Surrogate-model predictions for real and hypothetical materials (not first-principles results).

1. FeOs2F12 [#2]: ML-r2SCAN+U+rVV10 mean electron mass 21.6 m_e
2. InCuGa2(110) surface [#225]: ML-r2SCAN work function 4.22 eV
3. amorphous Ca3S7: ML-r2SCAN+rVV10 (remark: a learned potential made the glass) density 2.72 g/cm³
4. In0.625Ga0.375As0.0625P0.9375/In0.75Ga0.25P on InAs0.1875P0.8125(001): ML-HSE06 + spin-orbit coupling (remark: this method failed a lab check) electron barrier from the first layer into the second -0.01 eV
5. BePd contact on 3C-SiC(110): ML-r2SCAN with HSE06 band edges (remark: this method failed a lab check) electron barrier 0.66 eV
6. Tl2In4Se9 [#83]: ML-r2SCAN static permittivity 23.0
7. Mg2Pd3Zn [#65]: ML-r2SCAN bulk modulus 120 GPa
8. amorphous P32Te68: ML-r2SCAN+rVV10 (remark: a learned potential made the glass) density 5.04 g/cm³
9. LiSrSbS3 [#14]: ML-r2SCAN (remark: without LO-TO splitting) top optical phonon 394 cm-1
10. I41/amd ScPO4(100) on F-43m BP(110): ML-r2SCAN+rVV10 with HSE06 band edges valence offset (film less substrate) -3.86 eV
11. amorphous Ta20.6Y11.1O68.3: ML-r2SCAN (remark: a learned potential made the glass) static dielectric constant 18.9
12. Mg2CdTe3 [Cmc21], (150) surface: ML-r2SCAN adsorption energy of H by r2SCAN 1.63 eV
13. Rb3VO2(SeO4)2 [P21]: ML-HSE06 electronic permittivity 2.46
14. W3Al4C6 [#166], neutral W vacancy defect (VW), W-rich: ML-r2SCAN defect formation energy 4.96 eV
15. single-layer WSe2/VN(100): ML-r2SCAN+rVV10 with HSE06 band edges (remark: this method failed a lab check) electron barrier 0.43 eV
16. amorphous Si31.8Y7.5O32.8N28: ML-r2SCAN+rVV10 (remark: a learned potential made the glass) formation energy -2.20 eV/atom